Estimated by a model fitted to DFT

ML-predicted DFT-HSE06 predicts that the sodium–arsenic complex (Na_Ga–As_Ga) in Ga1 Sb1 (remark: shallow levels aren't counted) has a transition level above valence band (0/-1) of 0.69 eV.

surrogate DFT-r2SCAN gives vacancy-assisted diffusion of substitutional chlorine on silicon sites in fluorite-type CoSi2 [Fm-3m, cubic] a migration barrier of 1.61 eV.